Approximate values: calculated results with some random noise added.

Modelling diffusion of the Si_Ga-Va_Ga complex in wurtzite gallium(III) nitride (charge state -2) with approximate HSE, one finds that the energy at the top of the highest solute-atom jump is 3.4 eV.
Approximate r²SCAN (Ansatz, on VASP's structure) predicts the change in n-type Schottky barrier height for a substitutional boron impurity at the amorphous-Ti0.50Si0.50-on-Si contact (sample 16, atomic plane 2, Si site 2, first shell of 1 Ti and 3 Si) to be about 0.2 eV.
For reference, the approximate r²SCAN free energy change per solute atom on segregation from the bulk to grain boundaries for Pb in Ni at 900 K is -1.11 eV.
With approximate r²SCAN (VASP, relaxed, spin orbit: False), the change in n-type Schottky barrier height for the antimony interstitial at site 1 (2 Ti and 8 Si neighbours) in an amorphous Ti0.50Si0.50 contact layer on silicon (sample 4) is about 0.05 eV.
